crystal & symmetry & functional & remark & result \\
\hline
interface of Ba₀.₅Sr₀.₅Hf₀.₅Ti₀.₅O₃ with BiLu₀.₅Al₀.₅O₃, pseudomorphic on KTaO₃(001) & - & an ML model of a dielectric-dependent hybrid + SOC & this method failed a lab check & conduction band lineup (BiAl₀.₅Lu₀.₅O₃ measured from Ba₀.₅Sr₀.₅Hf₀.₅Ti₀.₅O₃) -0.24 eV \\
HfAg₄Te₄ & I-42m & ML-r2SCAN and r2SCAN+rVV10 & - & static relative permittivity 9.0 \\
Co₉Fe₈Nb₁₆ (112) surface & C2/m & ML-RPBE & - & energy of hydrogen adsorption with the revised Perdew–Burke–Ernzerhof (RPBE) functional -0.80 eV \\
GaZrAu₂ (110) surface & Fm-3m & ML-r2SCAN meta-GGA & - & electron work function 4.52 eV \\
TaN(10-10) [P-6m2]/tetragonal BaTiO₃(110) & - & ML-r2SCAN+rVV10 with HSE06 band edges & this method failed a lab check & n-type SBH 0.06 eV \\
In₃Na₃K₆P₃O₁₇ & P-1 & ML-HSE06, on the structure from r2SCAN+U & - & electronic part of the relative permittivity (εel) 2.62 \\
C₆H₁₂BaO₁₄P₂ & P-1 & ML-r2SCAN+U+rVV10 and HSE06 & - & static relative permittivity 4.94 \\
a-ZrO₂–Mn₃Pd interface & - & ML-r2SCAN meta-GGA & a learned potential made the glass; this method failed a lab check & effective metal work function 4.34 eV \\